Surrogate-model predictions

Within surrogate hybrid DFT (HSE06), C on Hf's site next to Ti on Hf's site in HfSiO4 (I41/amd) (remark: shallow levels aren't counted) is found to have a transition level above valence band (-5/-6) of 7.15 eV.
A N–S defect pair (N(i)–S(O)) in bixbyite In2O3 was studied in surrogate hybrid DFT (HSE06) (remark: shallow levels aren't counted), where its transition level below conduction band (+6/+3) equals 2.02 eV.
Within estimated DFT (r2SCAN), Si-vacancy-assisted migration of Si-site Sc in SiC (F-43m) (3C, q = +3) is found to have a migration barrier of 5.15 eV.
F on S's site next to Mo on Zn's site in zinc-blende ZnS (F-43m) was studied in surrogate hybrid DFT (HSE06), where its binding energy (positive if they attract) (between neutral defects) equals 1.06 eV.
B on Ti's site next to interstitial N in anatase TiO2 (I41/amd) was studied in estimated hybrid DFT (HSE06) (remark: shallow levels aren't counted), where its transition level above valence band (0/-1) equals 2.69 eV.
Within surrogate hybrid DFT (HSE06), a Sc–Li defect pair (Sc(Hf)–Li(Hf)) in HfO2 (Pca21) is found to have a binding energy (positive if they attract) (Li_Hf(-1) + Sc_Hf(-1) → Li_Hf–Sc_Hf(-2)) of 0.27 eV.
Ca migration by the vacancy mechanism in Si (Fd-3m) (diamond-cubic, on Si's site, paired with a vacancy of Si, charge +2) was studied in surrogate DFT (r2SCAN), where its migration barrier equals 2.33 eV.
A Ni–Li defect pair (Ni(i)–Li(i)) in zincblende GaAs (F-43m) was studied in surrogate hybrid DFT (HSE06), where its binding energy (positive if they attract) (Fermi level at the conduction band's bottom) equals 0.14 eV.
Sn on Al's site next to a vacancy of Al in wurtzite AlN (P63mc) was studied in ML-predicted hybrid DFT (HSE06) (remark: shallow levels aren't counted), where its transition level above valence band (+2/+1) equals 0.22 eV.
Ca-vacancy-assisted migration of Ca-site Re in CaF2 (Fm-3m) (fluorite-type, q = +3) was studied in ML-DFT (r2SCAN), where its migration barrier equals 3.22 eV.
An Y–B defect pair (Y(C)–B(C)) in cubic diamond (C) was studied in ML-predicted hybrid DFT (HSE06) (remark: shallow levels aren't counted), where its transition level above valence band (-1/-2) equals 5.1 eV.
Within surrogate hybrid DFT (HSE06), a P–Ge defect pair (P(Si)–Ge(Si)) in beta-Si3N4 (P63/m) is found to have a binding energy (positive if they attract) (Fermi level at mid-gap) of 0.05 eV.